Machine-learning estimates, not calculations

Within ML-r2SCAN+rVV10, a Rh(111)/Al-terminated AlB2(0001) stack (remark: this method has passed no lab check, and failed one on pairs that react) is found to have an ideal work of separation of 5.14 J m-2.

Within ML-r2SCAN+rVV10, I41md NbP(101) on P63/mmc Ta2AlC(0001) is found to have an ideal work of separation of 4.84 J m-2.

Within ML-r2SCAN+rVV10, CsCl-type PrCd(100)/bcc V(100) is found to have an ideal work of separation of 2.84 J m-2.

Within ML-r2SCAN+rVV10, a Ni(001)/MoC(10−11) stack (remark: this method has passed no lab check, and failed one on pairs that react) is found to have an ideal work of separation of 4.26 J m-2.

cubic SrO(100)/cubic MgS(100) was studied in ML-r2SCAN+rVV10, where its ideal work of separation equals 1.11 J m-2.

a CuPd(110)/Ca-terminated CaTiO3(010) stack was studied in ML-r2SCAN+rVV10 (remark: this method failed a lab check: a work of adhesion's change between two substrates), where its ideal work of separation equals 1.09 J m-2.

Within ML-r2SCAN+rVV10, cubic CsBr(110)/orthorhombic Ca2SnO4(010) is found to have an ideal work of separation of 0.88 J m-2.

tetragonal Hf3Ge2(110)/bcc Ra(110) was studied in ML-r2SCAN+rVV10, where its ideal work of separation equals 1.66 J m-2.

Within ML-r2SCAN+rVV10, monoclinic As2Se3(010)/cubic Mg3NF3(100) is found to have an ideal work of separation of 0.3 J m-2.

tetragonal CuGaS2(110)/rhombohedral RbIO3(11-20) was studied in ML-r2SCAN+rVV10, where its ideal work of separation equals 0.53 J m-2.

trigonal B2O3(01-11)/cubic HfO2(110) was studied in ML-r2SCAN+rVV10, where its ideal work of separation equals 1.16 J m-2.

Within ML-r2SCAN+rVV10, a V(110)/PdSi(111) stack (remark: this method has passed no lab check, and failed one on pairs that react) is found to have an ideal work of separation of 4.11 J m-2.